{"compound": "CuPd(110)/YPO₄(100)", "method": "ML-r2SCAN+rVV10", "remark": "this method failed a lab check", "work of separation W_sep [J/m2]": 0.85}
{"compound": "Y₂NiPt₃Ge₄", "space_group": "P-4m2", "system": "V_Ge⁰ center, under germanium-rich conditions", "method": "ML-r2SCAN", "ΔEf [eV]": 1.13}
{"compound": "amorphous Ge0.7Nb0.3O2.15 on monolayer MoS2", "method": "ML-r2SCAN with hybrid band edges", "remark": "a learned potential made the glass; this method failed a lab check", "conduction band offset Ec(Ge₀.₇Nb₀.₃O₂.₁₅) − Ec(MoS₂) [eV]": 0.97}
{"compound": "Ba₅(BO₃)₃(CN)", "space_group": "C222₁", "method": "ML-r2SCAN", "remark": "without LO-TO splitting", "highest phonon wavenumber at q = 0 (without LO–TO splitting) [cm⁻¹]": 2059}
{"compound": "orthorhombic BaNb₂O₆(010) on a cubic Si(100) substrate, lattice match 4", "method": "ML-r2SCAN+rVV10 with HSE06 band edges", "valence band offset Ev(BaNb₂O₆) − Ev(Si) [eV]": -3.56}
{"compound": "tetragonal Nb₄O₅(100) grown on hexagonal MoS₂(0001)", "method": "ML-r2SCAN+rVV10", "remark": "this method failed a lab check", "work of separation W_sep [J/m2]": 1.39}
{"compound": "junction between La₀.₅Y₀.₅ScO₃ and CaZr₀.₂₅Ti₀.₇₅O₃, (001) orientation, at the in-plane lattice constant of Ba₀.₅Ca₀.₅TiO₃", "method": "an ML model of a dielectric-dependent hybrid+SOC", "remark": "this method failed a lab check", "valence band offset Ev(La₀.₅Y₀.₅ScO₃) − Ev(CaZr₀.₂₅Ti₀.₇₅O₃) [eV]": 0.16}
{"compound": "C₁₅H₁₀N₂S", "space_group": "P-1", "method": "ML-r2SCAN+rVV10", "isotope-pure κph at T = 300 K, averaged over directions (BTE, r2SCAN) [W/(m·K)]": 1.71}
{"compound": "Na₅HfAs₃", "space_group": "P2₁/c", "method": "ML-r2SCAN+rVV10, quasi-harmonic to first order", "direction-averaged linear expansion coefficient αL(300 K) computed with the r2SCAN functional [10⁻⁶/K]": 22.9}
{"compound": "wurtzite-stannite Cu₂HgSiSe₄", "system": "V_Hg⁰ center, under mercury-rich conditions", "method": "ML-r2SCAN", "ΔEf [eV]": 0.57}
{"compound": "NaCaAs", "space_group": "Pnma", "system": "(102) surface", "method": "ML-r2SCAN+rVV10", "surface energy per unit area [J/m2]": 0.77}
{"compound": "NaTaO3/LaAl0.75In0.25O3 on PrScO3(001)", "method": "an ML model of a dielectric-dependent hybrid+SOC", "remark": "this method failed a lab check", "valence band offset Ev(NaTaO₃) − Ev(LaAl₀.₇₅In₀.₂₅O₃) [eV]": 0.01}
{"compound": "BL MgMoSeO₆", "method": "ML-r2SCAN+rVV10", "remark": "this method failed a lab check", "ideal work of separation [J/m2]": 0.460}
{"compound": "SrGa2SnN4", "space_group": "I-42m", "system": "N migration by the vacancy mechanism, charge: -3, path: the easiest", "method": "ML-r2SCAN on a learned potential's paths", "migration barrier Em [eV]": 1.17}
{"compound": "Ba₂TiO(SeO₃)₂ClF", "space_group": "P2₁", "method": "ML-r2SCAN", "average electron effective mass [m_0]": 4.9}
{"compound": "AcZrO₂N", "space_group": "Pnma", "method": "ML-r2SCAN", "enthalpy of formation [eV per atom]": -3.02}
{"compound": "ordered Hf₀.₅Ti₀.₅C", "space_group": "R-3m", "system": "(10-14) surface", "method": "ML-RPBE", "ΔE_H (RPBE) [eV]": -0.53}
{"compound": "hexagonal BN(0001) on a cubic Si(100) substrate, lattice match 2", "method": "ML-r2SCAN+rVV10 with HSE06 band edges", "valence band offset Ev(BN) − Ev(Si) [eV]": -1.92}
{"compound": "ZnCoIn₂", "space_group": "P4/mmm", "method": "ML-r2SCAN", "Drude plasma frequency [eV]": 4.73}
{"compound": "Zr2TiO6", "space_group": "P21/c", "method": "ML-r2SCAN+U", "remark": "without LO-TO splitting", "highest phonon wavenumber at q = 0 (without LO–TO splitting) [cm⁻¹]": 797}
{"compound": "Sc₄SiTe₃", "space_group": "I4/mmm", "method": "ML-r2SCAN+rVV10", "predicted bandgap [eV]": 0.00}
{"compound": "Sb4O7", "space_group": "P-1", "method": "ML-r2SCAN", "shear modulus [GPa]": 38.5}
{"compound": "CaTl₂", "space_group": "P6₃/mmc", "system": "(10-12) surface", "method": "ML-r2SCAN", "surface energy per unit area [J/m2]": 0.60}
{"compound": "Sr3Al2Sn2", "space_group": "Immm", "system": "Al and Sn on each other's sites, charge: 0", "method": "ML-r2SCAN", "formation energy of a pair of neighbouring anti-site defects [eV]": 0.66}